Estimates, from a fitted model

For each compound: ML-estimated forbidden gap [eV]; ML-estimated volume per atom [Å³/atom]; ML-estimated Youngs modulus [GPa]; ML-estimated Debye temperature Θ_D [K]
Bi3Ga4S10 | 1.84 24 51 224
LiMgP0.25N0.75 | 2.50 12.1 171 741
Pb0.8Sn0.2ClF | 4.40 21 41.1 177
BaSrGeSe4 | 2.46 30 40.1 191
ZrCd2S4 | 2.07 23 59 242
YAs3S3I6 | 1.93 33 20.2 135
Al0.6In5.4SbP5 | 1.15 26 78 282
Mg0.85Zn0.15CrO4 | 2.48 12.6 101 496
monoclinic Na2ZnGe1.92Sn0.08S6 (space group Cc) | 2.94 23 35.6 248
Pt2PdK4Se8 | 1.10 26 35.9 183
GaLuAgS4 | 2.39 22 62 237
TiNdBr3 | 0.87 28 35.2 172
SbTe0.94S0.06I | 1.27 35 27.4 135
Ba3O4P | 3.18 19.2 79 277
Cs2PbF6 | 5.32 20 17.6 138
LaHC3O6 | 4.39 11.7 52 341
CoCr1.9Fe0.1O4 | 2.63 10.3 199 566
Si0.39Ge0.61 | 1.00 22 137 439
Sc0.594Fe1.386Se3 | 0.21 21 51 225
Mg0.92Zn0.08Se | 4.09 21 88 341
FeBi(TiO3)3 | 2.22 11.4 177 465
Ga2La8Te15 | 0.75 33 60 199
La8P2S15 | 2.64 24 75 282
In2TeSe4 | 1.58 28 39.7 180
Si0.54Ge0.46 | 1.01 21 144 476
monoclinic RbSbTi2S6 (space group P21) | 1.44 24 43.4 236
W2VAgO8 | 1.86 11.9 120 348
KAl0.79Te1.21O6 | 3.60 13.7 121 413
BaPBrO2 | 5.03 21 46.1 228
Cs2ZnSe2 | 3.50 36 22.0 140
CsCuZrS2.4O0.6 | 1.68 22 69 250
Cd6Cr10Tl2Si3Se28 | 1.16 23 59 216